Estimates for ideal, clean interfaces

P63/mmc Mg(10-10) on Fd-3m LaRu2(111); surrogate r2SCAN+rVV10; work of separation: 2.07 J/m²
P63/mmc Ru(10-10) on P21/c TaON(100); surrogate r2SCAN+rVV10 (remark: this method failed a lab check: work of separation); work of separation: 1.72 J/m²
Fd-3m YIr2(110)/Fm-3m thorium mononitride (100); surrogate r2SCAN+rVV10; work of separation: 3.49 J/m²
Ir(001) on LaGaO3(010) (orthorhombic perovskite structure); surrogate r2SCAN+rVV10 (remark: this method failed a lab check: a work of adhesion's change between two substrates); work of separation: 2.26 J/m²
P4/mmm TiAlN2(001) [rock salt (100)]/Fm-3m barium sulfide (100); surrogate r2SCAN+rVV10 (remark: this method failed a lab check: work of separation); work of separation: 0.76 J/m²
Fd-3m LaMg2(100)/Pm-3m Pd3Sn(100); surrogate r2SCAN+rVV10; work of separation: 3.37 J/m²
Pa-3 palladium diantimonide (110)/P6_3/mmc lutetium(0001); surrogate r2SCAN+rVV10; work of separation: 3.06 J/m²
P-62m Pt2Ge(10-11)/P4_132 Mo3Al2C(100); surrogate r2SCAN+rVV10; work of separation: 3.82 J/m²
Fm-3m Cu(100) on Fm-3m Co2FeSi(110); surrogate r2SCAN+rVV10; work of separation: 3.33 J/m²
Fm-3m LaMg3(111) on Fm-3m ZrB12(111); surrogate r2SCAN+rVV10; work of separation: 4.22 J/m²
P4/mbm Hf3Ge2(100)/P2_1/m Zn3Mo2O9(001); surrogate r2SCAN+rVV10 (remark: this method failed a lab check: work of separation); work of separation: 2.94 J/m²
P4/nmm zirconium monosulfide (001)/Fd-3m bismuth ruthenate (110); surrogate r2SCAN+rVV10; work of separation: 2.12 J/m²